About these data: all values are estimated by a machine-learned model of the named method and are neither calculated nor measured. Some random noise has been added.

The table lists the ML-estimated HSE06 association energy for neutral pair from neutral constituents (positive if bound) for the complex formed by B in an interstitial position and a substitutional P impurity at the O site in cubic yttrium oxide as about 4.7 eV.
The ML-estimated HSE06 result for the E$_{b}$ (neutral defects, isolated defects minus complex) of a complex of a vacant zinc site and a phosphorus substitutional on zinc in cubic ZnS is 4.2 eV.
The binding energy (positive if they attract) (between neutral defects) for a F-on-P substitution paired with a Ga-on-In substitution in zincblende InP (F-43m), according to ML-estimated HSE06, is 0.6 eV.
For a pair made of Si at the Ga position and H at the As position in CuAu-type GaInAs2 (an ordered alloy), the E_bind for neutral defects (positive means attraction) expected from ML-estimated HSE06 is about 0.6 eV.
